Crystal & Space group & Functional & Estimated band gap [eV] \\
\hline
Ag$_{18}$Bi$_5$TaSe$_{18}$ & P1 & ML-HSE & 0.8 \\
SrCaSb$_4$Te$_3$Se$_7$ & Cm & ML-HSE & 0.8 \\
Sb9S21(AsS4) & Ima2 & ML-HSE & 2.2 \\
Ti9Ag2Sn3P6O40 & C2/c & ML-HSE & 3.4 \\
RbKP$_2$Te$_2$O$_{12}$ & P312 & ML-HSE & 4.8 \\
TaWO$_5$ & P$\bar{4}$m2 & ML-HSE & 0.8 \\
Zn2O3 & R-3 & ML-HSE06+D3 & 3.3 \\
PbSnI$_6$ & P$\bar{3}$m1 & ML-HSE & 2.1 \\